Approximate values: calculated results with some random noise added.

We report the approximate r²SCAN with HSE06 band edges hole Schottky barrier for a TaMoN/Ga₂AsSb (001) stack (remark: this method failed its lab check) as 0.7 eV.
For the hole Schottky barrier of the crystalline Ta₃AlC₄–Al₂O₃ interface, with 7 interfacial O atoms per nm² (remark: a learned potential made the glass; doubtful), approximate r²SCAN with HSE06 band edges yields about 4.3 eV.
The approximate r²SCAN with HSE06 band edges number for the hole Schottky barrier of a HfSi/Si (111) stack, with interfacial Ga (remark: this method failed its lab check) is 0.37 eV.
Approximate r²SCAN+rVV10 with HSE06 band edges predicts the hole Schottky barrier for 1L-WSSe (S side down) in contact with Mo (111) (remark: this method failed a lab check: a barrier's change between two contacts, against spectra) to be 1.3 eV.
For Pnma PtSi(100) on Imma BaPbO3(110) (remark: this method failed a lab check: a barrier's change between two metals on one substrate), the approximate r²SCAN+rVV10 with HSE06 band edges hole Schottky barrier is 0.7 eV.
